Surrogate-model predictions

the BeAl2O4(100)/RuAl(110) interface was studied in surrogate r2SCAN+rVV10 (remark: this method failed a lab check: a work of adhesion's change between two substrates), where its ideal work of separation (W_sep) equals 1.55 J m-2. Within surrogate r2SCAN+rVV10, Yb(111) on top of NaF(100) (remark: this method failed a lab check: work of separation) is found to have a separation work of 0.4 J m-2. WP2(021) on top of WSi2(001) was studied in surrogate r2SCAN+rVV10, where its separation work equals 2.22 J m-2. Within surrogate r2SCAN+rVV10, NdGaO3(001) on top of GdScO3(100) is found to have a separation work of 3.15 J m-2. Within surrogate r2SCAN+rVV10, CuAu(001) on top of Pd(111) is found to have a separation work of 3.92 J m-2. Ta3S2(010) on top of BiOF(001) was studied in surrogate r2SCAN+rVV10 (remark: this method failed a lab check: work of separation), where its separation work equals 0.31 J m-2. Within surrogate r2SCAN+rVV10, VIr3(111) on top of SrMg2N2(0001) (remark: this method failed a lab check: work of separation) is found to have a separation work of 2.15 J m-2. Within surrogate r2SCAN+rVV10, Al(100) on top of K(110) is found to have a separation work of 0.77 J m-2.